ML estimates for real and hypothetical materials

compound	functional	remark	ε_s
a-GeSiCN (atomic ratio Ge:Si:C:N = 12:19:50:19, 3.048 g/cm3)	ML-r²SCAN	a learned potential made the glass	12.7
amorphous Ni46Li35Si19 oxide	ML-r²SCAN	a learned potential made the glass	9.1
a-In16.5Zn11.1Al8.2Sn5.3O58.8	ML-r²SCAN	a learned potential made the glass	13.8
a-GeAsS (atomic ratio Ge:As:S = 22:42:36)	ML-r²SCAN	a learned potential made the glass	11.4
amorphous Hf77Ti17Ta6 oxide	ML-r²SCAN	a learned potential made the glass	20.5
a-Ti14.7Ta12.5Nb2.8Ba1.2O68.8	ML-r²SCAN	a learned potential made the glass	23.8
a-Si18.6In10.9Sn5.6O64.9	ML-r²SCAN	a learned potential made the glass	8.4
a-Hf14Ti8.3Ge7.7Zr3.3O66.7	ML-r²SCAN	a learned potential made the glass	17.5
a-AsSbSe (atomic ratio As:Sb:Se = 29:3:68)	ML-r²SCAN	a learned potential made the glass	11.4
a-Te23.4Pb14.9O61.7	ML-r²SCAN	a learned potential made the glass	21.5
amorphous Sb19Si20Te61	ML-r²SCAN	a learned potential made the glass	19.3
a-Hf24.8Al8.5Ba2.1O64.5	ML-r²SCAN	a learned potential made the glass	16.1
a-Ta23.9Y3Zr3O70.1	ML-r²SCAN	a learned potential made the glass	19.3
a-Zr33.3Nb2.1O49.7N14.8	ML-r²SCAN	a learned potential made the glass	27.4
a-Ge13.8Sc8.6Al7.4Ga7.4O62.8	ML-r²SCAN	a learned potential made the glass	10.9
a-Hf25.3Al5.9La2.4Si1O65.3	ML-r²SCAN	a learned potential made the glass	17.4
amorphous La41Hf35W24 oxide	ML-r²SCAN	a learned potential made the glass	18.9
a-La19.9Ti12Al5.6O62.4	ML-r²SCAN	a learned potential made the glass	22.0
a-BiTeSe (atomic ratio Bi:Te:Se = 28:18:54)	ML-r²SCAN	a learned potential made the glass	28.6
amorphous Zn49Mg34Se11Sb6 oxide	ML-r²SCAN	a learned potential made the glass	11.6
a-Hf23Ti10.3O66.7	ML-r²SCAN	a learned potential made the glass	21.8
amorphous As47Zr27Se26	ML-r²SCAN	a learned potential made the glass	20.2
a-GaS (atomic ratio Ga:S = 31:69)	ML-r²SCAN	a learned potential made the glass	8.8
a-Ga21.1Sr12.3Al10.5O48.8N7.3	ML-r²SCAN	a learned potential made the glass	11.3